These calculated values have been blurred a little, so none is exact

When Zn_int in charge state +2 in 4H-SiC is calculated with approximate r2SCAN, the diffusion barrier (within the (0 0 1) plane) is 1.23 eV.